# Predictions of a model fitted to DFT for materials that may not exist (not simulated directly)

Compound; Theory; Remark; ΦBn [eV]
TaB(010) [Cmcm]/PbZrO3(100) [Pbam] Schottky contact; ML-r²SCAN+rVV10 with HSE06 band edges; this method failed a lab check; 1.51
CuS(0001) [P6_3/mmc]/MgV2O6(201) [C2/m] Schottky contact; ML-r²SCAN+rVV10 with HSE06 band edges; this method failed a lab check; 0.44
MoO2(101) [P4_2/mnm]/BP(110) [F-43m] Schottky contact; ML-r²SCAN+rVV10 with HSE06 band edges; this method failed a lab check; 1.37
TaAs(001) [I4_1md]/NaInS2(10-14) [R-3m] Schottky contact; ML-r²SCAN+rVV10 with HSE06 band edges; this method failed a lab check; 0.24
P4/nmm TaMoN(001) on Fm-3m MnO(100); ML-r²SCAN+rVV10 with HSE06 band edges; this method failed a lab check; 0.53
HfGe2(001) [Cmcm]/SiC2N4(111) [Pn-3m] Schottky contact; ML-r²SCAN+rVV10 with HSE06 band edges; this method failed a lab check; 2.89
Re(10-10) [P6_3/mmc]/Li3Sb(111) [Fm-3m] Schottky contact, fit 2; ML-r²SCAN+rVV10 with HSE06 band edges; this method failed a lab check; 0.39
Ag(110) [Fm-3m]/RuSi(110) [P2_13] Schottky contact; ML-r²SCAN+rVV10 with HSE06 band edges; this method failed a lab check; 0.48